Surrogate-model predictions for materials that may not exist

| crystal | space group | system | theory | result |
|---|---|---|---|---|
| Pd6CuSn2(110) surface | P42/mnm, No. 136 | - | ML-BEEF-vdW, on RPBE's structures | adsorption energy ΔE_ads of CH3 calculated with the BEEF-vdW functional 0.98 eV |
| Ti2Si3 | Fmmm, No. 69 | neutral Si-site vacancy (V_Si), Si-rich | ML-DFT (r2SCAN) | defect formation energy 1.16 eV |